Calculated results with some random noise added

monoclinic HfO2, S_O substitutional defect and the Lu-on-Hf substitution on neighbouring sites / approximate HSE06 (remark: a level of Lu_Hf–S_O may be missing) / binding energy (positive if they attract) (between neutral defects) 1.65 eV
beta-Ga2O3 (C2/m), single Be atom replacing Ga in the first coordination shell of Ca at a site normally held by Ga / approximate HSE06 / reaction energy gain for Be_Ga(0) + Ca_Ga(0) → Be_Ga–Ca_Ga(0) 1.4 eV
c-Si, nearest-neighbour configuration of Ga occupying one Si site and Se occupying one Si site / approximate HSE06 / association energy for Ga_Si(-1) + Se_Si(+2) → Ga_Si–Se_Si(+1) 1.43 eV
diamond, Si on C's site next to interstitial H / approximate HSE06 (remark: Si_C–H_i(0) is lower with its parts further apart) / neutral binding energy -0.07 eV
monoclinic ZrO2 (P21/c), Hf_Zr-Y_Zr pair / approximate HSE06 / association energy for Hf_Zr(0) + Y_Zr(-1) → Hf_Zr–Y_Zr(-1) 0.22 eV
wurtzite ZnO (P63mc), Ga_Zn-N_O pair / approximate HSE06 / complex binding energy with E_F at the conduction band's bottom 0.91 eV
beta-Si3N4, C_Si-Mg_Si pair / approximate HSE06 / binding energy (positive if they attract) (between neutral defects) 2.39 eV
wurtzite AlN, substitutional Ga on the Al site and the Si_Al substitutional defect side by side / approximate HSE06 / energy lowering upon pairing, Ga_Al(0) + Si_Al(-1) → Ga_Al–Si_Al(-1) -0.08 eV
alpha-quartz SiO2 (P3221), 1NN complex of an extra Li atom between lattice sites with the Ga_Si substitutional defect / approximate HSE06 (remark: Ga_Si–Li_i(-2) can rearrange into a lower defect; the host may rearrange around Ga_Si–Li_i(-2); some electrons of Ga_Si–Li_i(-2) may be the host's own; Ga_Si–Li_i can rearrange into a lower defect; the host may rearrange around Li_i(-1)) / pair binding energy for a Fermi level at the conduction band's bottom 0.03 eV
diamond-cubic Ge (Fd-3m), B on Ge's site next to a vacancy of Ge / approximate HSE06 / binding energy associated with B_Ge(-1) + v_Ge(-2) → B_Ge–v_Ge(-3) -0.26 eV
wurtzite GaN (P63mc), Cd substituting for Ga next to a missing Ga atom / approximate HSE06 (remark: Cd_Ga–v_Ga(-4) may not be converged; Cd_Ga–v_Ga can rearrange into a lower defect) / defect-pair binding energy for Cd_Ga(-1) + v_Ga(-3) → Cd_Ga–v_Ga(-4) -1.57 eV
θ-Al2O3, Mg_Al-N_O pair / approximate HSE06 / pair binding energy (Mg_Al(-1) + N_O(+2) → Mg_Al–N_O(+1)) 1.73 eV
4H-SiC, substitutional N on the C site and a vacancy on the C sublattice on neighbouring sites / approximate HSE06 / association energy for N_C(+1) + v_C(-2) → N_C–v_C(-1) 1.5 eV
zinc-blende AlAs, Be occupying one Al site as a nearest neighbour of a vacancy on the Al sublattice / approximate HSE06 (remark: the host may rearrange around Be_Al–v_Al(0); Be_Al–v_Al can rearrange into a lower defect; v_Al can rearrange into a lower defect) / binding energy with pair and constituents neutral 1.17 eV
zinc-blende GaAs (F-43m), Be atom occupying a Ga site next to Cu in place of one Ga atom / approximate HSE06 / neutral-state association energy 0.1 eV
HfZrO4 (Pc), Ta on Hf's site next to a vacancy of O, an ordered alloy / approximate HSE06 (remark: some electrons of Ta_Hf(-3) may be the host's own) / binding energy for Ta_Hf(-3) + v_O(0) → Ta_Hf–v_O(-3) 1.35 eV
bulk 2H-MoS2, complex of O occupying one S site and a single C atom replacing S at nearest-neighbour separation / approximate HSE06 (remark: C_S–O_S(0) has its parts in two layers) / neutral complex dissociation energy 0.21 eV
bixbyite In2O3, nearest-neighbour pair of substitutional Mg on the In site and a single F interstitial / approximate HSE06 (remark: Mg_In–F_i(0) can rearrange into a lower defect; Mg_In–F_i can rearrange into a lower defect; F_i can rearrange into a lower defect) / neutral-state association energy 0.24 eV
InGaZnO4 (P2/m), first-neighbour pair formed by Mg on the Zn sublattice and a vacant O site, an ordered alloy / approximate HSE06 / binding energy of the neutral pair -0.63 eV
cubic BN, 1NN complex of a vacancy on the N sublattice with the C_N substitutional defect / approximate HSE06 (remark: C_N–v_N can rearrange into a lower defect; v_N can rearrange into a lower defect) / charge-neutral pair binding energy 4.72 eV
quartz-type GeO2, complex of substitutional P on the Ge sublattice and a H atom at an interstitial site / approximate HSE06 (remark: the host may rearrange around P_Ge–H_i(0)) / neutral-state association energy 2.3 eV
bixbyite Sc2O3, empty O lattice site next to the Al_Sc substitutional defect / approximate HSE06 / binding energy of the -1 complex 0.15 eV